Estimates for ideal, clean interfaces

compound, functional, remark, work of separation [J/m²]
CuAu(101) on LiYF4(112) (scheelite structure), ML-predicted r2SCAN+rVV10, this method failed a lab check: a work of adhesion's change between two substrates, 0.44
Im-3m W(110) on P21/c Pt5Se4(001), ML-predicted r2SCAN+rVV10, -, 2.76